Estimates, from a fitted model

# ML-estimated band gap [eV]; ML-estimated volume per atom [Å³]; ML-estimated enthalpy of formation ΔH_f [eV/atom]; ML-estimated highest phonon frequency [wavenumbers]
CuFe(CN)4: 3.23 16.0 0.29 2200
K$_{2}$As$_{0.06}$Au$_{1.94}$Se$_{6}$F$_{2}$: 1.72 25 -0.8 350
Cs$_{2}$SbCl$_{5.4}$Pb$_{0.6}$: 2.51 34 -1.6 280
Al0.63Cd0.37Sb0.45Te0.55: 1.87 30 -0.41 330
CsIn0.95Ga0.05Te2: 1.97 42 -0.8 200
SbRhPbS$_{5}$: 1.08 22 -0.41 370
Gd$_{2}$MnCuO$_{6}$: 1.30 11.3 -2.7 640
Eu$_{2}$Pt$_{2}$S$_{2}$O$_{5}$: 1.14 14.8 -1.9 640
ZnPS: 1.70 19.1 -0.61 440
Sn0.927Ge0.103Te: 0.26 31 -0.30 70
Cs$_{2}$HgGe$_{3}$S$_{8}$ [P2$_{1}$/c]: 2.86 28 -0.75 470
Eu1.83Sb3Ta12O32: 2.78 13.0 -2.9 880
CsTa0.1Nb0.9WO6: 3.41 15.8 -2.5 1000
CoBiSe3: 0.48 23 -0.34 250
RhAsSe: 1.03 17.4 -0.67 290
BeGa2SnAs4: 1.30 22 -0.31 510
Ba$_{3}$Al$_{0.25}$In$_{0.75}$Sb$_{3}$: 0.64 38 -1.0 220
MnInAgS$_{3}$ [Cmcm]: 2.26 23 -0.69 340
Sr$_{2}$EuNbSe$_{6}$: 0.97 26 -1.7 260
TlAgS$_{2}$ [P$\bar{3}$1m]: 1.30 25 -0.18 320
Mg$_{2}$ZnTe$_{3}$: 2.96 31 -0.9 270
HfS1.69Te0.31: 1.11 24 -1.7 330
Fe$_{0.97}$Mn$_{0.03}$F$_{2}$: 5.76 12.2 -2.5 510
Mn$_{0.03}$TePb$_{0.97}$: 0.34 33 -0.36 36
Sb$_{2}$Te$_{0.5}$S$_{2.5}$: 1.23 26 -0.24 300
NdCuTeS: 1.33 23 -1.4 270
BCdKO$_{3}$: 3.85 13.7 -2.1 1300
CuAl0.76Ga0.24Se2: 2.31 22 -0.73 380
Mg$_{2.25}$Zn$_{0.75}$N$_{2}$ [Ia$\bar{3}$]: 2.36 12.3 -0.75 680
Sr$_{0.01}$Ba$_{0.99}$Mn$_{2}$Sb$_{2}$: 0.40 28 -0.63 200
CaTe$_{0.94}$Se$_{0.06}$: 3.64 32 -1.9 190
La$_{0.62}$Y$_{0.38}$H$_{3}$: 2.18 10.7 -0.61 1600